Formula  Space group  Case  Functional  Remark  Result
N2O2SbTa  P212121  at T = 300 K  ML-r²SCAN  -  isotopically pure lattice thermal conductivity 7.3 W/(m K)
B2O3–SiO2–P2O5 glass (44.5 mol% B2O3, 43.8 mol% SiO2, 11.7 mol% P2O5)  -  -  ML-r²SCAN  a learned potential made the glass  static dielectric constant 3.80
CuHfPd6  P4/mmm  -  ML-r²SCAN  -  estimated band gap 0.00 eV
NbO6SrV  P3  -  ML-r²SCAN  -  shear modulus 42.3 GPa
Rh3Sc5(10-10) surface  P63/mcm  -  ML-r²SCAN  -  surface energy 1.35 J/m2
V2C on a Si (100) substrate, with Ba segregated at the interface  -  -  ML-r2SCAN with HSE06 band edges  this method failed a lab check  electron barrier 0.25 eV
Li3YIn4  R-3m  neutral Y vacancy, Y-rich  ML-r²SCAN  -  formation energy 1.95 eV
Fe2NiPt8  C2/m  -  ML-GGA-PBEsol  -  resistivity at 300 K 27.2 μΩ cm
Hf3Bi/Al2O3 stack  -  -  ML-r²SCAN  a learned potential made the glass  unrelaxed work of separation 1.40 J/m²
Fr3FeBrO3  C2/c  -  ML-r2SCAN+rVV10  -  electron effective mass 15.4 m_e
BGa7N8  Cm  N_Ga  ML-r2SCAN with HSE06 band edges  further charges may be stable  transition level above valence band (+1/0) 1.72 eV
SrCaNd4Al4O14  P-1  (1-11) surface  ML-r²SCAN  4f levels left out  ionization potential 6.04 eV